Throughout this document, values are a machine-learned model's estimates of what the named functional would produce, not calculations or measurements. Some random noise has been added.

Surrogate r2SCAN predicts the interfacial dopant segregation energy for one Cr atom in an interstitial position at the silicon(111) face beneath a layer of ZrIr<sub>3</sub> (relaxed from COD 1523584) (remark: an idealized interface) to be about -1.5 eV.
Density functional theory with surrogate HSE06 puts the E_bind (neutral defects, positive means attraction) for the selenium–nickel complex (Se(O)–Ni(La)) in hexagonal lanthanum oxide (P-3m1) at 1.0 eV.
Our surrogate HSE06 estimate of the full dissociation energy (cost of separating the cluster into a vacancy and individual dopants, all neutral) for a vacancy whose nearest neighbours include two Ga and one Se in diamond-cubic germanium is 3.4 eV.
According to surrogate HSE06, the binding energy for neutral pair from neutral constituents (isolated defects minus complex) for a chromium–lithium defect pair (Cr_Sn–Li_i) in tetragonal SnO equals 0.7 eV.
The surrogate r2SCAN+rVV10 relaxed interfacial work of separation for the gold(001)-on-sodium fluoride (001) interface carrying B at a coverage of 0.54 ML (remark: this method failed a lab check: a work of adhesion's change between two substrates) is about 0.7 J m-2.
For the relaxed work of separation (cost per unit area of detaching the film, with the impurity on the more favourable face) of rhodium(001) on corundum-structured alumina(0001) with N at an areal density of 11.2 nm^-2 trapped beneath the film (remark: this method failed a lab check: a work of adhesion's change between two substrates), surrogate r2SCAN+rVV10 yields about 1.24 J m-2.
In this work, the binding energy E$_{b}$ for neutral pair from neutral constituents (energy released on pairing) for a Mo vacancy next to a substitutional Sc impurity at the Mo site (VMo–ScMo) in 2H-molybdenum disulphide (P6$_{3}$/mmc, hexagonal) at the surrogate HSE06 level is 0.01 eV.
If you need the work of adhesion (energy per area to part the interface into relaxed surfaces, leaving the impurity where the energy is lower) for copper(001) bonded to C-terminated tungsten carbide (0001) with N at 0.62 monolayer coverage in between (remark: this method has passed no lab check, and failed one on pairs that react), surrogate r2SCAN+rVV10 gives 2.8 J m-2.
The surrogate HSE06 result for the binding energy Eb (positive = bound) for neutral pair from neutral constituents of an antimony–selenium defect pair (SbO–SeO) in alpha-Al2O3 is about 0.54 eV.
Entry for a complex of the H interstitial and the Mn interstitial in GaInO4Zn (P2/m, No. 10, chemically ordered alloy): surrogate HSE06 association energy (neutral defects, energy released on pairing) = 0.5 eV.
